These notes report only estimates from a machine-learned model of what the named methods would give, not calculations or measurements. Some random noise has been added.

Result for Br at a site normally held by N with Ta at a site normally held by Si as its nearest neighbour in β-Si3N4, estimated HSE06 level, binding energy (separated minus paired, all defects neutral): 1.28 eV.
Here the complex binding energy (sum of the two neutral formation energies minus that of the neutral pair) for Sc occupying one Hf site and Y on the Hf sublattice on neighbouring sites in monoclinic HfO2 is given by estimated HSE06 as 0.6 eV.
The estimated HSE06 data give the neutral binding energy (referenced to the two isolated neutral defects, positive if pairing is favoured) for Na at a site normally held by Al directly beside the Sb-on-Al substitution in wurtzite AlN as 5.39 eV.
In estimated HSE06, the neutral-pair binding energy (positive when the pair is more stable than its separate neutral parts) associated with substitutional Bi on the O site and an interstitial Zr atom side by side in bixbyite In2O3 is 0.4 eV.
For the pair binding strength (energy by which the neutral pair lies below its separate neutral constituents) of an extra Zn atom between lattice sites in the first coordination shell of Ti at an interstitial site in wurtzite AlN, estimated HSE06 yields 0.65 eV.
The estimated HSE06 value of the neutral-state binding energy for a complex of P substituting for Hf and a single Cd atom replacing Hf at nearest-neighbour separation in HfO2 (Pca21) is about 5.23 eV.
Entry for the C-on-O substitution as a nearest neighbour of Bi occupying one O site in SiO2 (P3221): estimated HSE06 pairing energy (isolated neutral defects minus neutral pair, positive if bound) = 2.12 eV.
Density functional theory with estimated HSE06 puts the binding energy (energy released when two neutral defects form a neutral pair) for the S_O substitutional defect paired with an interstitial Au atom at nearest-neighbour distance in Si2N2O (Cmc21) at 0.3 eV.
Checked the estimated HSE06 binding energy (energy released when two neutral defects form a neutral pair) for the Ti_i defect in the first coordination shell of the Mo interstitial in Al2O3 (R-3c) and got about 1.28 eV.
The estimated HSE06 prediction for the binding energy (neutral pair relative to its separate neutral parts, positive if bound) of the nearest-neighbour configuration of a single Ti atom replacing Zn and the Se_S substitutional defect in zinc-blende ZnS is about 0.58 eV.
In the estimated HSE06 description of the Al-on-Sc substitution paired with Nb at an interstitial site at nearest-neighbour distance in bixbyite Sc2O3, the association energy (energy released on pairing, with all species neutral) is about 0.76 eV.
The estimated HSE06 functional places the binding energy for the first-neighbour pair formed by the O_S substitutional defect and H occupying one S site in monolayer WS2 (remark: all defects neutral) at 0.30 eV.
The neutral-state binding energy that estimated HSE06 assigns to Fe on the Ge sublattice as a nearest neighbour of interstitial F in quartz-type GeO2 is about 2.30 eV.
As for the nearest-neighbour configuration of Bi at a site normally held by O and one P atom in place of a host O atom in Sc2O3, the pairing energy (isolated neutral defects minus neutral pair, positive if bound) with estimated HSE06 comes out at 0.86 eV.
